Rough figures, taken from calculations and perturbed at random.

In the case of Siᵢ diffusion in S₂W (P6₃/mmc, bulk 2H, net charge 0), the Em (3D, upper bound) from approximate r2SCAN meta-GGA is 2.85 eV.
Approximate r2SCAN meta-GGA puts the two-dimensional migration barrier ΔEm in the (0 1 0) plane (upper limit) for Brᵢ diffusion in HfO₄Zr (Pc, ordered ferroelectric, singly negative) (remark: In r2SCAN a form with the displaced host atom further from the guest, or the host further rearranged, lies up to 0.6 eV below the lowest compact form) at about 1.40 eV.
According to approximate r2SCAN meta-GGA, the Em (3D, upper bound) for Inᵢ diffusion in Al₂O₃ (C2/m, θ-phase, singly positive) equals 2.4 eV.
Going by approximate r2SCAN meta-GGA, the two-dimensional migration barrier ΔEm in the (2 0 1̄) plane (upper limit) for Cl migration by the interstitial mechanism in Al2O3 (C2/m, θ-phase, charge +1) should be 2.80 eV.
Approximate r2SCAN meta-GGA puts the two-dimensional migration barrier ΔEm in the (1 0 0) plane (upper limit) for vacancy-mediated Hf diffusion on the Zr sublattice in O₂Zr (P2₁/c, monoclinic, net charge -4) at about 3.25 eV.
Here the Em (3D, upper bound) for Zrᵢ diffusion in GaInO₄Zn (P2/m, ordered crystalline, net charge +4) (remark: In r2SCAN a form with the displaced host atom further from the guest, or the host further rearranged, lies up to 0.9 eV below the lowest compact form) is given by approximate r2SCAN meta-GGA as about 1.63 eV.
Evaluating the two-dimensional migration barrier ΔEm in the (2 0 1̄) plane (upper limit) for Naᵢ diffusion in Ga₂O₃ (C2/m, β-phase, singly positive) with approximate r2SCAN meta-GGA gives about 1.43 eV.
Approximate r2SCAN meta-GGA Em (3D, upper bound) for Moᵢ diffusion in F₃Y (Pnma, orthorhombic, doubly positive, unpaired electrons: 2): 2.9 eV.
As for Hfᵢ diffusion in GeO₂ (P4₂/mnm, rutile, doubly positive) (remark: At the lowest form or the saddle a carrier is only weakly bound, and spreads over much of the supercell), the Em (3D, upper bound) with approximate r2SCAN meta-GGA comes out at about 3.57 eV.
According to approximate r2SCAN meta-GGA, the Em (3D, upper bound) for Pᵢ diffusion in N₂OSi₂ (Cmc2₁, orthorhombic, singly negative) equals 3.60 eV.
The approximate r2SCAN meta-GGA value of the Em (3D, upper bound) for Inᵢ diffusion in GaN (triply positive) (remark: In r2SCAN a form with the displaced host atom further from the guest, or the host further rearranged, lies up to 0.3 eV below the lowest compact form) is 1.1 eV.
With approximate r2SCAN meta-GGA, the Em (3D, upper bound) for vacancy-mediated S diffusion on the O sublattice in O₂Sn (P4₂/mnm, rutile, doubly positive) is about 2.15 eV.
Next is Pᵢ diffusion in F₃Y (Pnma, orthorhombic, net charge +5) (remark: 1 of the search's elastic bands or relaxations gave no result, which could hide a lower path), where approximate r2SCAN meta-GGA puts the Em (3D, upper bound) at 3.32 eV.
For a system consisting of vacancy-mediated N diffusion on the As sublattice in As₂GaIn (P4̄m2, ordered zinc-blende, singly positive), the approximate r2SCAN meta-GGA two-dimensional migration barrier ΔEm in the (0 0 1) plane (upper limit) is 3.24 eV.
With the approximate r2SCAN meta-GGA functional, the Em (3D, upper bound) for Feᵢ diffusion in O₄SiZr (I4₁/amd, zircon-type, net charge 0, unpaired electrons: 2) works out to about 2.93 eV.
